Machine-learning estimates, not calculations

- LiAlSi(100) (F-43m) with a TiN(100) (Fm-3m) overlayer: ML-estimated r2SCAN+rVV10 (remark: this method failed a lab check: work of separation) work of separation per unit area 1.61 J/m2
- CaZrO3(010) (Pnma) with a Ca(110) (Fm-3m) overlayer: ML-estimated r2SCAN+rVV10 (remark: this method failed a lab check: work of separation) work of separation per unit area 1.43 J/m2
- NiS(10-11) (R3m) with a Nb5Si3(101) (I4/mcm) overlayer: ML-estimated r2SCAN+rVV10 work of separation per unit area 3.79 J/m2
- ScAs(100) (Fm-3m) with a NiB(111) (Cmcm) overlayer: ML-estimated r2SCAN+rVV10 work of separation per unit area 1.46 J/m2
- Ge(100) (Fd-3m) with a MgAg(111) (Pm-3m) overlayer: ML-estimated r2SCAN+rVV10 (remark: this method failed a lab check: work of separation) work of separation per unit area 1.72 J/m2
- V2O5(001) (P2_1/m) with a Nb6C5(11-1) (C2/m) overlayer: ML-estimated r2SCAN+rVV10 (remark: this method failed a lab check: work of separation) work of separation per unit area 2.96 J/m2
- CdUO4(010) (Cmmm) with a Cu(110) (Fm-3m) overlayer: ML-estimated r2SCAN+rVV10 (remark: this method failed a lab check: work of separation) work of separation per unit area 1.27 J/m2
- P63/mmc Ru(10-10) on P212121 BeO2H2(011): ML-estimated r2SCAN+rVV10 (remark: this method failed a lab check: work of separation) work of separation per unit area 0.83 J/m2
- CoGe(100) (C2/m) with a ZrSiSe(001) (P4/nmm) overlayer: ML-estimated r2SCAN+rVV10 work of separation per unit area 0.83 J/m2
- Pnma Nb2C(011) on Fm-3m NbN(100): ML-estimated r2SCAN+rVV10 work of separation per unit area 2.28 J/m2
- YCuO2(11-22) (P6_3/mmc) with a NbO(100) (Pm-3m) overlayer: ML-estimated r2SCAN+rVV10 (remark: this method failed a lab check: work of separation) work of separation per unit area 2.33 J/m2
- Pm-3n V3Sb(110) on F-43m ZnSe(110): ML-estimated r2SCAN+rVV10 (remark: this method failed a lab check: work of separation) work of separation per unit area 2.72 J/m2
- KF(100) (Fm-3m) with a Bi2GeO5(110) (Cmc2_1) overlayer: ML-estimated r2SCAN+rVV10 work of separation per unit area 0.41 J/m2
- SrBi2O4(100) (C2/m) with a Ti2AlN(10-10) (P6_3/mmc) overlayer: ML-estimated r2SCAN+rVV10 (remark: this method failed a lab check: work of separation) work of separation per unit area 0.73 J/m2
- P63/mmc Hf(0001) on I4/mcm CuAl2(211): ML-estimated r2SCAN+rVV10 work of separation per unit area 3.57 J/m2
- K3OI(100) (Pm-3m) with a Cr3C(011) (Pnma) overlayer: ML-estimated r2SCAN+rVV10 (remark: this method failed a lab check: work of separation) work of separation per unit area 2.01 J/m2